* Fm-3m Al(111) on P-3m1 BaMg2Bi2(0001): ML-r2SCAN+rVV10 (remark: this method failed a lab check) work of separation 0.9 J/m²